Approximate values from a learned model for real and hypothetical materials.

ML-DFT-HSE06 run on GaInMgF6 (P312), (0001) surface, from the bulk band edges finished: ionization energy = 6.58 eV
ML-DFT-HSE06 run on Sn2Ca3 (P4_32_12), (211) surface, from the bulk band edges finished: ionization energy = 3.43 eV
ML-DFT-HSE06 run on Al6Sr5O14 (P2_1/c), (10-1) surface, from the bulk band edges finished: ionization energy = 6.38 eV
ML-DFT-r2SCAN run on CuLiNa2Te2 (R-3m), (10-14) surface, from the bulk band edges finished: ionization energy = 4.01 eV
ML-DFT-r2SCAN run on CrLa3S6 (Pnnm), (010) surface, from the bulk band edges finished: ionization energy = 5.13 eV
ML-r²SCAN+rVV10 run on La2Te3 (Immm), (001) surface, from the bulk band edges finished: ionization energy = 5.52 eV
ML-DFT-r2SCAN run on GaInMgO4 (Cmcm), (010) surface, from the bulk band edges finished: ionization energy = 8.12 eV
ML-DFT-HSE06 run on HfAg2O3 (R3), (11-20) surface, from the bulk band edges finished: ionization energy = 6.32 eV
ML-DFT-r2SCAN run on SnZnF6 (R-3), (10-14) surface, from the bulk band edges finished: ionization energy = 10.79 eV
ML-DFT-r2SCAN run on PtP2 (Pa-3), (111) surface, from the bulk band edges finished: ionization energy = 5.65 eV
ML-DFT-HSE06 run on PuRb2Cl5 (Pnma), (100) surface, from the bulk band edges finished: ionization energy = 5.73 eV
ML-DFT-HSE06 run on Ba3Sr2In2Se6 (R-3m), (01-12) surface, from the bulk band edges finished: ionization energy = 3.73 eV
ML-DFT-HSE06 run on HfS3 (Cmcm), (010) surface, from the bulk band edges finished: ionization energy = 6.41 eV
ML-DFT-HSE06 run on VYO4 (I4_1/amd), (101) surface, from the bulk band edges finished: ionization energy = 6.75 eV
ML-DFT-HSE06 run on CuLaMgS3 (Cmcm), (001) surface, from the bulk band edges finished: ionization energy = 5.89 eV
ML-DFT-HSE06 run on GeS2 (P2_1/c), (001) surface, from the bulk band edges finished: ionization energy = 7.15 eV
ML-DFT-HSE06 run on LiZnAs (P4/nmm), (100) surface, from the bulk band edges finished: ionization energy = 4.22 eV
ML-DFT-HSE06 run on LaBa2BSe4 (P2/m), (111) surface, from the bulk band edges finished: ionization energy = 4.00 eV
ML-DFT-HSE06 run on Ta2Ca2O7 (C2/m), (103) surface, from the bulk band edges finished: ionization energy = 8.44 eV
ML-r²SCAN+rVV10 run on MgGaAgHgTe4 (I-42m), (101) surface, from the bulk band edges finished: ionization energy = 5.38 eV
ML-DFT-HSE06 run on RbHSeO4 (P2_12_12_1), (011) surface, from the bulk band edges finished: ionization energy = 8.24 eV
ML-DFT-r2SCAN run on AgNaSiF6 (P-1), (001) surface, from the bulk band edges finished: ionization energy = 6.02 eV
ML-r²SCAN+U run on Co2Mn3O10 (P-1), (01-1) surface, from the bulk band edges finished: ionization energy = 7.58 eV
ML-r²SCAN+rVV10 run on GeCl2 (P-3m1), (01-11) surface, from the bulk band edges finished: ionization energy = 6.41 eV
ML-DFT-r2SCAN run on CdBaSiO4 (Ama2), (001) surface, from the bulk band edges finished: ionization energy = 5.19 eV
ML-DFT-HSE06 run on Na3MgHV2O8 (P-1), (010) surface, from the bulk band edges finished: ionization energy = 7.21 eV
ML-DFT-HSE06 run on CaGeP2O8 (P1), (110) surface, from the bulk band edges finished: ionization energy = 9.48 eV
ML-DFT-HSE06 run on Co3Cr4P6O24 (P-1), (10-4) surface, from the bulk band edges finished: ionization energy = 7.86 eV
ML-DFT-HSE06 run on GeB5O7F3 (Cmc2_1), (010) surface, from the bulk band edges finished: ionization energy = 8.75 eV
ML-DFT-r2SCAN run on NaHg2InTe4 (I-4), (112) surface, from the bulk band edges finished: ionization energy = 5.28 eV
ML-DFT-r2SCAN run on SrFeIrO6 (P-31c), (0001) surface, from the bulk band edges finished: ionization energy = 3.75 eV
ML-DFT-HSE06 run on Ba2TiTe4 (Pnma), (010) surface, from the bulk band edges finished: ionization energy = 5.42 eV